Neural-network predictions for known or invented materials (not first-principles results):

ML-r2SCAN+rVV10 run on tetragonal PbClF(001) with a cubic TbNiSb(100) overlayer finished: interface dipole = -0.5 eV
ML-r2SCAN run on Zr2Pd4GaIn (P-3m1) finished: C_abs/V of a small sphere in water (400–700 nm) = 12 μm²/μm³
ML-r2SCAN run on BaZr₅Cr₂Se₄S₈ (I4̄m2) finished: magnetization = 0.02 T
ML-HSE06 run on Rb₁₀La₂ThSe₉S (P1) finished: predicted minimum vertical band gap in the presence of SOC = 3.1 eV
ML-r2SCAN run on SrRh₂(V₂O₇)₂ (P1̄), calculated at 300 K finished: upper cut-off frequency enclosing 50% of the integrated spectral thermal conductivity κ(ω) = 62 1/cm
ML-r2SCAN+rVV10 and r2SCAN run on LiSrB₃S₆ (Cc) finished: maximum shear piezoelectric charge constant = 9 pC/N
ML-r2SCAN run on U₂Co₆Au₅Ge₄ (P4̄m2) finished: ρ·λ = 25 ×10⁻¹⁶ Ω m²
ML-r2SCAN+rVV10 run on Rb₅Cl₄ (P3̄m1) finished: average volume per atom = 39 Å^3/atom